A fitted model's guesses for materials that may not exist:

crystal, space group, system, method, remark, result
Ba₀.₅Ca₀.₅ZrO₃/Sr₀.₅Pb₀.₅SnO₃ heterojunction on K₀.₅Ag₀.₅TaO₃(001), -, -, an ML model of a dielectric-dependent hybrid+SOC, this method failed a lab check, conduction band offset ΔE_c (positive if lower in Ba₀.₅Ca₀.₅ZrO₃) -1.24 eV
orthorhombic Na₂PdTe₂, Cmc2₁, (110) facet, an ML model of the study of adsorption in HSE06+D4 (starting from r²SCAN's structures), -, "O* adsorption energy ΔE_ads (hybrid DFT, HSE06+D4) 1.45 eV"
cubic Ni₂₁B₆Bi₂, Fm3̄m, (110) facet, ML-r²SCAN, -, electron work function 4.55 eV
triclinic TbBr₂NO₇, P1̄, -, ML-r²SCAN, -, ΔE_f -0.95 eV per atom
Tb3In3GeW3O20, C2/c, -, ML-r²SCAN, -, m_h 5.7 m0
TiNb2Zn6, P6/mmm, -, ML-r²SCAN, -, Drude plasma frequency 3.03 eV
hexagonal Ti₄SnC₂Ge, P6̄m2, -, ML-r²SCAN, -, Drude plasma frequency 4.32 eV
"non-crystalline Si–Sc–Al–O–N (25.4 at.% Si, 6 at.% Sc, 6 at.% Al, 50.1 at.% O and 12.5 at.% N)", -, -, ML-r²SCAN, a learned potential made the glass, formation energy -2.63 eV per atom
InGaAs (50% In)/InAlAs (12.5% In) heterojunction on GaAs(001), -, -, ML-HSE06+SOC, this method failed a lab check, conduction band offset ΔE_c (positive if lower in In₀.₅Ga₀.₅As) 0.52 eV
a-CoNiLi (atomic ratio Co:Ni:Li = 79:11:10), -, -, ML-r²SCAN, a learned potential made the glass, gravimetric density 8.01 g/cm^3
non-crystalline GaSe (atomic ratio Ga:Se = 14:86), -, -, ML-r²SCAN+D3, a learned potential made the glass, formation energy -0.12 eV per atom
YAg2Sb3, P6/mmm, "neutral Sb vacancy, Sb-rich", ML-r²SCAN, -, ΔE_f 0.04 eV
non-crystalline GeSeH (atomic ratio Ge:Se:H = 31:30:39), -, -, ML-r²SCAN with HSE06's shift, a learned potential made the glass; this method failed a lab check, estimated Tauc gap 1.56 eV
triclinic Mg₇Mn₂Bi₃AsP₂, P1, -, ML-r²SCAN, -, ΔE_f -0.43 eV per atom
monoclinic BaSrGa₂Cu₂P₄, P2₁/c, "point defect Ru_Ga, growth conditions most conducive to defect formation", ML-r²SCAN with HSE06 band edges, further charges may be stable, defect formation enthalpy with the Fermi energy at midgap 1.90 eV
AlAs₀.₇₅P₀.₁₂₅Sb₀.₁₂₅/AlAsSb (75% Sb) heterojunction on Zn₀.₁₂₅Mg₀.₈₇₅Se(110), -, -, ML-HSE06+SOC, this method failed a lab check, valence band offset ΔE_v (positive if lower in AlAs₀.₂₅Sb₀.₇₅) -0.60 eV